a-SiO2/a-HfO2 interface with Ce–Ga oxide interlayer (cation ratio 50:50)
functional: ML-r²SCAN
remark: a learned potential made the glass; this method failed a lab check; the HfO2 is largely crystalline
threshold shift: -0.279 V

a-SiO2/a-HfO2 interface with Ag–Dy oxide interlayer (cation ratio 50:50)
functional: ML-r²SCAN
remark: a learned potential made the glass; this method failed a lab check; the HfO2 is largely crystalline
threshold shift: -0.835 V

amorphous SiO2/HfO2 with an oxide layer of 75% Pm and 25% Th
functional: ML-r²SCAN
remark: a learned potential made the glass; this method failed a lab check; the HfO2 is largely crystalline
threshold shift: -0.496 V

a-SiO2/a-HfO2 interface with Lu–Sn oxide interlayer (cation ratio 75:25)
functional: ML-r²SCAN
remark: a learned potential made the glass; this method failed a lab check; the HfO2 is largely crystalline
threshold shift: -0.201 V

a-SiO2/a-HfO2 interface with Tb–La oxide interlayer (cation ratio 75:25)
functional: ML-r²SCAN
remark: a learned potential made the glass; this method failed a lab check; the HfO2 is largely crystalline
threshold shift: -0.477 V

amorphous SiO2/HfO2 with an oxide layer of 75% Be and 25% Nb
functional: ML-r²SCAN
remark: a learned potential made the glass; this method failed a lab check; the HfO2 is largely crystalline
threshold shift: 0.086 V

amorphous SiO2/HfO2 with an oxide layer of 75% W and 25% Sr
functional: ML-r²SCAN
remark: a learned potential made the glass; this method failed a lab check; the HfO2 is largely crystalline
threshold shift: -0.499 V

amorphous SiO2/HfO2 gate stack with TbO_x dipole layer
functional: ML-r²SCAN
remark: a learned potential made the glass; this method failed a lab check; the HfO2 is largely crystalline
threshold shift: -0.410 V

a-SiO2/a-HfO2 interface with Ti–Al oxide interlayer (cation ratio 75:25)
functional: ML-r²SCAN
remark: a learned potential made the glass; this method failed a lab check; the HfO2 is largely crystalline
threshold shift: 0.006 V

a-SiO2/a-HfO2 interface with In–W oxide interlayer (cation ratio 50:50)
functional: ML-r²SCAN
remark: a learned potential made the glass; this method failed a lab check; the HfO2 is largely crystalline
threshold shift: -0.205 V

a-SiO2/a-HfO2 interface with Ta–Li oxide interlayer (cation ratio 75:25)
functional: ML-r²SCAN
remark: a learned potential made the glass; this method failed a lab check; the HfO2 is largely crystalline
threshold shift: -0.488 V

a-SiO2/a-HfO2 interface with B–Mo oxide interlayer (cation ratio 50:50)
functional: ML-r²SCAN
remark: a learned potential made the glass; this method failed a lab check; the HfO2 is largely crystalline
threshold shift: -0.224 V

amorphous SiO2/HfO2 gate stack with TeO_x dipole layer
functional: ML-r²SCAN
remark: a learned potential made the glass; this method failed a lab check; the HfO2 is largely crystalline
threshold shift: -0.913 V

amorphous SiO2/HfO2 stack with an oxide layer whose cations are 50% scandium and 50% tantalum at a combined areal density of 10.9×10¹⁴ cm⁻²
functional: ML-r²SCAN
remark: a learned potential made the glass; this method failed a lab check; the HfO2 is largely crystalline
threshold shift: -0.094 V

a-SiO2/a-HfO2 interface with Dy–Ta oxide interlayer (cation ratio 75:25)
functional: ML-r²SCAN
remark: a learned potential made the glass; this method failed a lab check; the HfO2 is largely crystalline
threshold shift: -0.268 V

a-SiO2/a-HfO2 interface with Ca–Na oxide interlayer (cation ratio 50:50)
functional: ML-r²SCAN
remark: a learned potential made the glass; this method failed a lab check; the HfO2 is largely crystalline
threshold shift: -1.264 V

a-SiO2/a-HfO2 interface with Ba–Li oxide interlayer (cation ratio 75:25)
functional: ML-r²SCAN
remark: a learned potential made the glass; this method failed a lab check; the HfO2 is largely crystalline
threshold shift: -1.304 V

amorphous SiO2/HfO2 with an oxide layer of 50% P and 50% Sc
functional: ML-r²SCAN
remark: a learned potential made the glass; this method failed a lab check; the HfO2 is largely crystalline
threshold shift: -0.279 V

a-SiO2/a-HfO2 interface with Y–Dy oxide interlayer (cation ratio 75:25)
functional: ML-r²SCAN
remark: a learned potential made the glass; this method failed a lab check; the HfO2 is largely crystalline
threshold shift: -0.390 V

a-SiO2/a-HfO2 interface with Bi–Th oxide interlayer (cation ratio 50:50)
functional: ML-r²SCAN
remark: a learned potential made the glass; this method failed a lab check; the HfO2 is largely crystalline
threshold shift: -0.560 V

amorphous SiO2/HfO2 with an oxide layer of 50% Be and 50% Mg
functional: ML-r²SCAN
remark: a learned potential made the glass; this method failed a lab check; the HfO2 is largely crystalline
threshold shift: -0.148 V

amorphous SiO2/HfO2 with an oxide layer of 75% Cs and 25% Al
functional: ML-r²SCAN
remark: a learned potential made the glass; this method failed a lab check; the HfO2 is largely crystalline
threshold shift: -1.750 V

a-SiO2/a-HfO2 interface with Ca–Te oxide interlayer (cation ratio 50:50)
functional: ML-r²SCAN
remark: a learned potential made the glass; this method failed a lab check; the HfO2 is largely crystalline
threshold shift: -0.746 V